The (10-11) surface of TaScS4 in P-3m1 (from the bulk band edges) was studied in ML-r2SCAN+rVV10, where its ionization potential (IP) equals 6.32 eV.
A vacancy on the germanium sublattice (VGe) in Na12Mg8GeTe12 in Im-3 was studied in ML-DD-RSH-CAM (remark: further charges may be stable), where its (0/-1) charge transition level above the VBM equals 2.51 eV.
A tungsten antisite on the bismuth site (WBi) in Bi2W3O12 in Pbcn (in the growth that favours it most) was studied in ML-r2SCAN with HSE06 band edges (remark: further charges may be stable), where its energy of defect formation with the Fermi level at the gap centre equals 1.72 eV.
Within ML-r2SCAN with HSE06 band edges, terbium at the gallium position (TbGa) in indium gallium zinc oxide (ZnInGaO4) in R3m (in the growth that favours it most) (remark: further charges may be stable) is found to have an energy of defect formation with the Fermi level at the gap centre of 1.28 eV.
Within ML-r²SCAN, Sr6InN5 in P63/mcm is found to have an estimated electronic band gap of 0.58 eV.
Within ML-r2SCAN+rVV10, Li3Ga4AgSe4S4 in R3m is found to have a B0 of 59 GPa.
Se20Te80 glass was studied in ML-r2SCAN+rVV10 (remark: a learned potential made the glass), where its density equals 5.55 g/cm^3.
Within ML-HSEsol, Li16Ga7In8BSe32 in I-4 is found to have an estimated electronic band gap of 2.77 eV.
a film of ScRh3 on Ge (001) was studied in ML-r²SCAN, where its interfacial energy σ equals -0.32 J/m².
Within ML-r2SCAN+rVV10, InSe (0001) (R3m) deposited on SnO2 (110) (P42/mnm) (remark: this method failed a lab check) is found to have a work per unit area to separate the interface into two free surfaces of 0.34 J/m².
Within ML-HSE06, nitrogen at the silicon position (NSi) in Cu2HgSiTe3S in Cm (remark: further charges may be stable) is found to have a (0/-1) charge transition level above the VBM of 0.26 eV.
RaLaIr2Si6 in P4mm was studied in ML-SCAN, where its estimated electronic band gap equals 0.00 eV.
Bi2MnGeS6 in R3 was studied in ML-r²SCAN, where its shear modulus of elasticity equals 17.1 GPa.
ZrSiO4 (100) (I41/amd) deposited on Ti5Si3 (0001) (P63/mcm) was studied in ML-r2SCAN+rVV10 (remark: this method failed a lab check), where its work per unit area to separate the interface into two free surfaces equals 1.98 J/m².
Within ML-r2SCAN+rVV10, a neutral vacancy on the sulfur sublattice (VS) in Ba2SrP2Si2S in P-6m2 (S-rich) is found to have an E_f of 4.90 eV.
The boron interstitial (B_{i}) in In4Sn3O12 in P-1 was studied in an ML model of the study of a defect (r2SCAN, against HSE06's band edges) (remark: further charges may be stable), where its defect formation energy at mid-gap under the most favorable growth conditions equals -2.23 eV.
The (1 0 3) surface of Sc2NbGe3 in Cmcm was studied in ML-r²SCAN, where its work function φ equals 4.12 eV.
KLaO2 in R-3m was studied in ML-r²SCAN (remark: without LO-TO splitting), where its highest phonon wavenumber at q = 0 (without LO–TO splitting) equals 426 cm-1.
the a-Nd0.6Hf0.4O1.7/1L-MoTe2 heterojunction was studied in ML-r2SCAN with hybrid band edges (remark: a learned potential made the glass; this method failed a lab check; 4f levels left out), where its conduction band lineup (insulator measured from the semiconductor) equals 2.81 eV.
a film of Ru2P on BeTe (001) was studied in ML-r2SCAN with HSE06 band edges (remark: this method failed a lab check), where its Schottky barrier Φn equals 2.03 eV.
Within ML-r²SCAN, MgNi3CuN4 in P-43m is found to have a shear modulus of elasticity of 46.4 GPa.
a NaCl (100) (Fm-3m)/MoTe2 (0001) (P63/mmc) stack was studied in ML-r2SCAN+rVV10 with HSE06 band edges, where its valence band lineup (film measured from the substrate) equals -2.52 eV.
KBaBiWO6 in R3 was studied in ML-r²SCAN, where its B0 equals 89 GPa.
Within ML-r2SCAN with HSE06's shift, Te21In32Se47 glass (remark: a learned potential made the glass; this method failed a lab check) is found to have an estimated Tauc gap of 1.08 eV.